Surrogate-model predictions for real and hypothetical materials (not simulated directly).

We ran ML-r2SCAN meta-GGA on Al₄Zn₆SiO₁₄ (#11) and found that its shear modulus is 58 GPa. When Mn in dilute solid solution in Al (#225) is calculated with ML-r2SCAN meta-GGA, the heat of solution with respect to the pure elemental solute is -0.61 eV. When the CaHBr (001)/AlSb (110) interface is calculated with ML-r²SCAN+rVV10 (remark: this method failed a lab check), the W_sep is 0.16 J/m^2. We ran ML-r²SCAN+U on RaCo₂(GeO₄)₂·H₂O (#5) and found that its hole effective mass is 8.4 m_e. We ran ML-r2SCAN meta-GGA on Ca4Ta8Ag8Se7S21 (P-1) and found that its effective mass of electrons is 3.0 m_e. We ran ML-r²SCAN with HSE06 band edges on Al on Zn's site in ZnS (P63mc) (remark: further charges may be stable) and found that its (+1/0) charge transition level above the VBM is 3.37 eV. When the (001) surface of Cu₃SnTe₄ (#121) is calculated with ML-r2SCAN meta-GGA, the work function φ is 5.08 eV. We ran ML-r2SCAN meta-GGA on the (100) surface of Rb₂WO₃(TeO₃) (#198) and found that its E_vac − E_VBM is 5.61 eV. We ran ML-r²SCAN+rVV10 with HSE06 band edges on P63/mmc Lu(10-10) on Fd-3m HgGa2O4(100) (remark: this method failed a lab check) and found that its n-type Schottky barrier height is -0.48 eV. When glassy MgO-SiO₂-Y₂O₃ (molar ratio 69.1:26.2:4.7) is calculated with ML-r2SCAN meta-GGA (remark: a learned potential made the glass), the DC dielectric constant is 9.7. When HfPd₄Au₃ (#123) is calculated with ML-r2SCAN meta-GGA, the bulk modulus B0 is 174 GPa. We ran ML-r2SCAN meta-GGA on the (0001) surface of Mg2IrTcO6 (R3) and found that its E_surf is 1.41 J/m^2. We ran ML-r2SCAN meta-GGA on Hf8MgNi4Sn7Ru4 (Fddd) (remark: without LO-TO splitting) and found that its highest-frequency Γ mode without LO–TO splitting is 272 cm-1. We ran ML-r²SCAN with HSE06's shift on glassy TiO₂-HfO₂-Al₂O₃-Nb₂O₅ (molar ratio 44.9:42.7:6.2:6.2) (remark: a learned potential made the glass; this method failed a lab check) and found that its estimated Tauc optical gap is 4.20 eV. We ran ML-DFT (PBEsol) on V3Sn4 (Fmmm) and found that its bulk modulus B0 is 115 GPa. When amorphous Ge31Y14Si5S50 is calculated with ML-HSE06 hybrid DFT (remark: a learned potential made the glass), the estimated band gap Eg excluding band-tail states is 2.49 eV. We ran ML-r2SCAN meta-GGA on Ba₂Zn₈Ga₇Sn₇Ru₇ (#164) and found that its shear modulus is 43.2 GPa. When Sc12NbC7 (R-3) is calculated with ML-r2SCAN meta-GGA, the plasma frequency is 1.66 eV. When glassy Si₀.₅₈Y₀.₂₃Sc₀.₁₉O₀.₉₇N₀.₅₅ is calculated with ML-HSE06 hybrid DFT (remark: a learned potential made the glass), the estimated E_gap (incl. tail states) is 4.33 eV. We ran ML-HSE06 hybrid DFT on a europium substitutional on strontium in SrAl₂S₄ (#70) (remark: further charges may be stable) and found that its (+1/0) charge transition level above the VBM is 0.84 eV. When Cs₃TaSb₂O₆F₆ (#7) is calculated with ML-r2SCAN meta-GGA, the bulk modulus B0 is 65 GPa. We ran ML-r²SCAN with HSE06 band edges on HfMo2 on AlN(000-1) (remark: this method failed a lab check) and found that its n-type Schottky barrier height is 1.21 eV. We ran ML-r2SCAN meta-GGA on Sc₃Cu₄Ga₂ (#12) and found that its plasma frequency is 4.12 eV. When single-layer BiOCl in contact with TaC (100) is calculated with ML-r²SCAN+rVV10 with HSE06 band edges (remark: this method failed a lab check), the n-type Schottky barrier height is -0.49 eV.